Machine-learning estimates.

We ran ML-r²SCAN with HSE06's shift on amorphous Al54Si37Nb9 oxynitride with 7% N (remark: a learned potential made the glass; this method failed a lab check) and found that its estimated Tauc-plot optical bandgap is 4.50 eV.
We ran ML-DFT-HSE06 on monoclinic Rb2Na3CuSeS2 (#12) and found that its estimated energy band gap is 2.66 eV.
We ran ML-r²SCAN+rVV10 with HSE06 band edges on P6422 TaSi2(0001) on R-3m B(11-20) (remark: this method failed a lab check) and found that its n-type Schottky barrier height is 1.84 eV.
We ran ML-HSE06 with spin–orbit coupling on the interface of AlGaP (31.25% Al) with GaAsSb (6.25% Sb), (001) orientation, at the in-plane lattice constant of Si0.375Ge0.625 (remark: this method failed a lab check) and found that its conduction band step from Al0.3125Ga0.6875P to GaAs0.9375Sb0.0625 is 0.05 eV.
We ran ML-DFT-r2SCAN on the (01-15) facet of rhombohedral Zr2Rh3In2 (#166) and found that its work function φ is 4.07 eV.
We ran ML-r²SCAN+rVV10 with HSE06 band edges on cubic BeS (110) covered by 3C-Ag (110) (remark: this method failed a lab check) and found that its n-type Schottky barrier height is 1.43 eV.
We ran ML-GW (G0W0 from r²SCAN) on monoclinic Mg2ZnTe3 (#9) and found that its estimated energy band gap is 3.52 eV.
When O migration by the vacancy mechanism in KNa4CuO2Se (P-1) (charge: -2, path: the easiest) is calculated with ML-r²SCAN on a learned potential's paths, the E_mig is 1.01 eV.
We ran ML-DFT-r2SCAN on Ni at infinite dilution in hexagonal Ti (#194) and found that its solution energy E_sol (elemental solute reference) is 0.26 eV.
We ran ML-DFT-r2SCAN on cubic MgOsTe (#216) and found that its estimated energy band gap is 0.00 eV.
When migration of the yttrium vacancy in hexagonal Ba3Y4O9 (#182) (ion charge: 2, path: the easiest) is calculated with ML-r²SCAN on a learned potential's paths, the E_mig is 2.30 eV.
When nickel at the nitrogen position (NiN) in monoclinic C13H19NO3 (#8) (growth conditions giving the lowest defect formation energy) is calculated with ML-r²SCAN with HSE06 band edges (remark: further charges may be stable), the formation energy with the Fermi level at midgap is 2.32 eV.
When RbAuPuTe3 (Cmcm) is calculated with ML-DFT-r2SCAN, the bulk elastic modulus is 23.1 GPa.
We ran ML-r²SCAN+rVV10 on Sn (100) in contact with PtCoO2 (11−20) (remark: this method failed a lab check) and found that its interface separation energy is 1.75 J m⁻².
We ran ML-DFT-r2SCAN on the (010) facet of orthorhombic Ac3Mg4Ge4 (#71) and found that its E_surf is 0.86 J m⁻².
We ran ML-r²SCAN on a learned potential's paths on S migration by the vacancy mechanism in BiB3S6 (P1) (charge: -2, path: the easiest) and found that its E_mig is 1.26 eV.